Rough figures, taken from calculations and perturbed at random.

[approximate r2SCAN meta-GGA] The 3D migration energy barrier Em for chlorine diffusing interstitially in zinc-blende InP (1+ charge state) is about 1.2 eV.
System: N in place of As at the interface of AlAs on GaAs(001) (0.78×10¹⁴ per cm²); functional: approximate r2SCAN meta-GGA; interface segregation energy with respect to a bulk-like site in AlAs: about -0.01 eV.
We report the approximate r2SCAN meta-GGA E(d = 4.91 Å) − E(nearest pair) for q = 0 (lowest found) for the magnesium-vacancy pair (Mg_Zr–Va_O) in baddeleyite (ZrO2) as about 0.7 eV.
The short answer is that the approximate HSE06 hybrid DFT pair binding energy for Nb_Ti^1+ + Sc_Ti^1- → (Nb_Ti–Sc_Ti)^0 (energy released on pairing) for the niobium-scandium pair (Nb_Ti–Sc_Ti) in tetragonal SrTiO3 (remark: sensitive to the host's soft mode; the perfect host can distort, which the reference lacks) is -0.3 eV.
Next is the strontium-strontium pair (Sr_Hf–Sr_Hf) in polar orthorhombic HfO2 (Pca21, no. 29), where approximate r2SCAN meta-GGA puts the metastable (2−/3−) defect level above the top of the valence band at 1.09 eV.
For the sulfur-tellurium pair (S_As–Te_As) in zinc-blende GaAs (F-43m, no. 216) (remark: the host may rearrange around S_As–Te_As(0)), approximate HSE06 hybrid DFT gives the pair binding energy for neutral defects (energy released on pairing) as about 0.9 eV.
The table lists the approximate r2SCAN+rVV10 interfacial work of separation for tetragonal ZrSiSe(001)/orthorhombic Si2CN4(100) (remark: this method failed a lab check: work of separation) as about 0.39 J m⁻².
Approximate HSE06 hybrid DFT puts the partition energy in In0.25Ga0.75As relative to GaAs for N in place of As at the interface of In0.25Ga0.75As on GaAs(001) (1.56×10¹⁴ per cm²) at about -0.26 eV.
Using approximate HSE06 hybrid DFT, we find that the (2+/1+) defect level below the bottom of the conduction band for the fluorine-hafnium pair (F_O–Hf_Al) in sapphire (Al2O3) is about 2.20 eV.
Applied to diffusion of the Ru_Ta-Va_Ta complex in bcc Ta, approximate r2SCAN meta-GGA gives the vacancy–solute binding energy (positive values indicate attraction) as 0.27 eV.
For the (2+/1+) defect level above the top of the valence band of a nitrogen dopant on an oxygen site in zircon-type ZrSiO4, approximate r2SCAN meta-GGA yields about -0.1 eV.
